Q: What does ML-r2SCAN shifted to the HSE06 gap give for Ta$_{3}$In$_{4}$Cu$_{3}$Ag$_{2}$O$_{18}$ (C2/m)?
A: The refractive index at 589 nm is 2.37.

Q: What does ML-r2SCAN shifted to the HSE06 gap give for BaP$_{2}$O$_{6}$ (Imm2)?
A: The refractive index at 589 nm is 1.60.

Q: What does ML-r2SCAN+rVV10 shifted to the HSE06 gap give for CsGdHgTe$_{3}$ (Cmcm)?
A: The refractive index at 589 nm is 3.15.

Q: What does ML-r2SCAN shifted to the HSE06 gap give for Na$_{2}$CdSiAg$_{2}$Se$_{5}$ (P6$_{3}$)?
A: The refractive index at 589 nm is 2.62.

Task: estimate the ML-r2SCAN+U+rVV10 shifted to the HSE06 gap result for Cs2MoOCl5 (I4mm).
Answer: refractive index at 589 nm 1.91

Task: estimate the ML-r2SCAN+U shifted to the HSE06 gap result for KFeMo$_{2}$O$_{8}$ (C2/c).
Answer: refractive index at 589 nm 1.99

Q: What does ML-r2SCAN+rVV10 shifted to the HSE06 gap give for C$_{12}$H$_{10}$N$_{2}$ (Pc)?
A: The refractive index at 589 nm is 1.99.

Q: What does ML-r2SCAN shifted to the HSE06 gap give for TiTa$_{2}$O$_{7}$ (Pa$\bar{3}$)?
A: The refractive index at 589 nm is 2.11.